| Formula | Space group | System | Method | Remark | Result |
|---|---|---|---|---|---|
| triclinic N$_{12}$H$_8$F$_6$O$_3$ | P$\bar{1}$ | - | ML-r²SCAN+rVV10 | - | effective mass (holes) 13.7 m_e |
| RbLi2(OH)3 | P21/m | - | ML-HSE06 hybrid DFT | - | predicted bandgap 6.36 eV |
| LuNbO4 | C2/c | interstitial O | an ML model of the study of a defect (r²SCAN, against HSE06's band edges) | further charges may be stable | ΔH$_f$ of the defect at E$_F$ = E$_{VBM}$ + E$_g$/2 in its most favorable growth limit 2.67 eV |
| Nb$_{15.7}$Hf$_{15.1}$O$_{69.3}$ glass | - | - | ML-r²SCAN+rVV10 | a learned potential made the glass | E 102 GPa |
| triclinic C$_7$H$_5$SeO$_5$ | P$\bar{1}$ | - | ML-r²SCAN+rVV10 | - | shear elastic modulus 8.5 GPa |
| amorphous Al58La35B7 oxynitride with 35% N | - | - | ML-r²SCAN+rVV10 | a learned potential made the glass | E 108 GPa |
| (12$\bar{3}$2) rhombohedral SrCu$_6$HfIn$_6$O$_{14}$ surface | R$\bar{3}$ | - | ML-r2SCAN meta-GGA | - | ionization potential 4.62 eV |
| Fr2Rb2IrSe4 | C2/m | - | ML-r²SCAN and HSE06 | - | electronic part of the relative permittivity (ε$_{el}$) 4.75 |
| BaPbS3 | Pnma | - | ML-r2SCAN meta-GGA | - | effective mass (holes) 0.98 m_e |
| Hg0.0625Mg0.9375S/Si0.5625Ge0.4375 on GaAs(001) | - | - | ML-HSE06 with spin–orbit coupling | this method failed a lab check | VBO (Hg$_{0.0625}$Mg$_{0.9375}$S − Si$_{0.5625}$Ge$_{0.4375}$) -2.20 eV |
| tetragonal ZrAl$_2$Ga$_2$Rh$_4$ | I4mm | - | ML-r2SCAN meta-GGA | without LO-TO splitting | highest-frequency Γ mode without LO–TO splitting 343 1/cm |
| monolayer WSSe (S side down) on HfTe2 | - | - | ML-r²SCAN+rVV10 | - | unrelaxed work of separation W$_{sep}$ 0.26 J m⁻² |
| orthorhombic Ca$_2$Au$_3$Zn | Pmm2 | - | ML-r2SCAN meta-GGA | - | Drude plasma frequency 5.62 eV |
| rhombohedral TlCr$_5$S$_8$ | R$\bar{3}$ | - | ML-r2SCAN meta-GGA | - | effective mass (holes) 2.12 m_e |
| Cd(0001) coating on LaAlO$_3$(11$\bar{2}$0) (rhombohedral perovskite structure) | - | - | ML-r²SCAN+rVV10 with HSE06 band edges | - | n-type barrier height 1.25 eV |
| tetragonal AgCuHgSiS$_4$ | I$\bar{4}$ | substitutional Te on the Hg site | ML-r²SCAN with HSE06 band edges | further charges may be stable | acceptor level (0/−) above E$_v$ 1.32 eV |
| Pr3Pt4 | R-3 | - | ML-r2SCAN meta-GGA | - | formation energy per atom -1.18 eV per atom |
| monoclinic SrNi$_3$Pd$_3$Cl$_2$O$_{13}$ | C2 | - | ML-r²SCAN+rVV10 | - | formation energy per atom -0.88 eV per atom |
| monoclinic Tl$_2$In$_2$SeS$_3$ | C2 | In antisite on the Tl site | ML-r²SCAN with HSE06 band edges | further charges may be stable | donor level (+/0) above E$_v$ 0.87 eV |
| Ba7SrCu7Bi9 | P3 | - | ML-r²SCAN+rVV10 | - | B$_0$ 41.6 GPa |
| amorphous Si1O1.22N0.52 on GaN | - | - | ML-r²SCAN with hybrid band edges | a learned potential made the glass; this method failed a lab check | CBO (Si$_1$O$_{1.22}$N$_{0.52}$ − GaN) 3.37 eV |
| gallium-germanium-arsenic-tellurium-selenium glass (19 at.% Ga, 18 at.% Ge, 28 at.% As, 8 at.% Te and 27 at.% Se) | - | - | ML-r²SCAN+D3 | a learned potential made the glass | energy of formation -0.18 eV per atom |
| P6/mmm MgB2(10-10) on Cmc21 Ge2ON2(100) | - | - | ML-r²SCAN+rVV10 with HSE06 band edges | this method failed a lab check | n-type barrier height 1.55 eV |
| crystalline RuW on an a-HfO$_2$ substrate, interfacial oxygen 4.5 nm⁻² | - | - | ML-r2SCAN meta-GGA | a learned potential made the glass | unrelaxed work of separation 2.75 J m⁻² |